Task: estimate the ML-r²SCAN result for TbFe4Si6 [I-42m, No. 121].
Answer: free-carrier plasma frequency 1.01 eV

Task: estimate the ML-r2SCAN+rVV10 result for Cu2CdSiSe4 [I-42m, No. 121].
Answer: αV/3 at 300 K 8.7 ppm/°C

Q: What does ML-r²SCAN give for ZrSi39C40(10-1) surface [Pm, No. 6]?
A: The specific surface energy is 2.89 J m-2.

Task: estimate the ML-r²SCAN result for an amorphous SiO2/HfO2 gate stack with 75% V–25% Ge oxide dipole layer (remark: a learned potential made the glass; this method failed a lab check; the HfO2 is largely crystalline).
Answer: Vth shift -0.189 V

Task: estimate the ML-HSE result for Re26H38Ge2N4 [P-1, No. 2].
Answer: estimated energy gap 1.69 eV

Task: estimate the ML-PBEsol+U result for NiGeO3 [R-3].
Answer: static εr 11.4

Task: estimate the ML-r²SCAN result for Lu3Mg4In8B9 [P4/mmm].
Answer: shear elastic modulus 38.8 GPa

Q: What does ML-r2SCAN+rVV10 with HSE06 band edges give for Ca-terminated CaZrO3(010) covered by TiN(001)?
A: The n-type Schottky barrier is 0.92 eV.